Surrogate-model predictions

| compound | space group | case | method | remark | +2/+1 transition level relative to the CBM (downward) [eV] |
|---|---|---|---|---|---|
| monoclinic HfO2 | P21/c | nearest-neighbour pair of an interstitial Mn atom and the Cr interstitial | ML-predicted HSE06 | shallow levels aren't counted | 2.59 |